Learned estimates of DFT results for known or invented materials.

compound	theory	unrelaxed W_sep [J/m^2]
Pd (111)/single-layer MoTe₂ contact	ML-r²SCAN+rVV10	1.59